Surrogate-model predictions

{"formula": "I4/mcm Ta5Si3(110) on Fm-3m ThN(100)", "xc": "ML-estimated r2SCAN+rVV10", "W_sep [J m⁻²]": 2.82}
{"formula": "Au(001) on Sr-ended SrVO3(001) (cubic perovskite structure)", "xc": "ML-estimated r2SCAN+rVV10", "remark": "this method has passed no lab check, and failed one on pairs that react", "W_sep [J m⁻²]": 1.26}
{"formula": "chalcopyrite-type CuPN₂(100) grown on trigonal CaMg₂As₂(0001)", "xc": "ML-estimated r2SCAN+rVV10", "W_sep [J m⁻²]": 2.43}
{"formula": "Imma NiFe2O4(100) [spinel (110)] on Fd-3m Mg2GeO4(110)", "xc": "ML-estimated r2SCAN+rVV10", "W_sep [J m⁻²]": 4.62}
{"formula": "orthorhombic GeSe(100) grown on orthorhombic KAuO₂(001)", "xc": "ML-estimated r2SCAN+rVV10", "W_sep [J m⁻²]": 0.27}
{"formula": "hexagonal Tc(0001) grown on rock-salt LiF(100)", "xc": "ML-estimated r2SCAN+rVV10", "remark": "this method failed a lab check: work of separation", "W_sep [J m⁻²]": 0.48}
{"formula": "hexagonal Ru₇B₃(101̄0) grown on orthorhombic Ca₂Si(001)", "xc": "ML-estimated r2SCAN+rVV10", "remark": "this method failed a lab check: work of separation", "W_sep [J m⁻²]": 3.32}
{"formula": "monoclinic TaAs₂(201̄) grown on hexagonal Zr₃Al₃C₅(0001)", "xc": "ML-estimated r2SCAN+rVV10", "W_sep [J m⁻²]": 2.47}